BaCu2Se2(101) [Pnma] with a Ta2Ni(110) [I4/mcm] overlayer / ML-r2SCAN+rVV10 (remark: this method failed a lab check) / ideal work of separation: 2.84 J m⁻²
W2GaB2(010) slab (Pmmn) / ML-r²SCAN / WF: 4.09 eV
amorphous La–Se–S (15 at.% La, 68 at.% Se and 17 at.% S) / ML-r²SCAN (remark: a learned potential made the glass) / low-frequency dielectric constant: 13.3
AgScZrS4 (Imma), Sc interstitial / ML-HSE (remark: further charges may be stable) / ε(+/0) − Ev: 1.33 eV
ScGa3 contact on α-Ga2O3(0001) / ML-r²SCAN / interface energy per unit area: -1.82 J m⁻²
Imm2 Cu2SnTe3(010) on Im-3 CoSb3(110) / ML-r2SCAN+rVV10 with HSE06 band edges (remark: this method failed a lab check) / Schottky barrier height for electrons: 0.72 eV
Cs8SnSb4 (Amm2), temperature: 300 / ML-r²SCAN / directionally averaged lattice thermal conductivity κl at 300 K for a monoisotopic composition (Peierls–Boltzmann equation, r2SCAN): 0.270 W/mK
Rh2Si on GaN(000-1) / ML-r²SCAN / interface energy per unit area: 1.81 J m⁻²
crystalline Ir3Cu/a-HfO2, with 7 interfacial O atoms per nm² / ML-r²SCAN (remark: a learned potential made the glass) / work of separation with slabs frozen at the interface geometry: 1.74 J m⁻²
Au5CdZn (Cmcm) / ML-r²SCAN / estimated VBM–CBM gap: 0.00 eV
ScRh3 contact on c-BN(110) / ML-r²SCAN / interface energy per unit area: 3.18 J m⁻²
InSi3N5 (Pna21) / ML-r²SCAN / estimated VBM–CBM gap: 3.02 eV
K4ThPu3Se8 (P2/c) / ML-r2SCAN+rVV10 / Drude plasma frequency: 0.43 eV
Rh in Mo at 850 K / ML-r²SCAN / ΔG_seg at grain boundaries: -1.22 eV
Li3Zn3GaAs4 (R3m) / ML-r²SCAN / directionally averaged lattice thermal conductivity κl at 300 K for a monoisotopic composition (Peierls–Boltzmann equation, r2SCAN): 2.90 W/mK
La2MoO6(10-10) slab (P31c) / ML-r²SCAN / ionization energy: 6.21 eV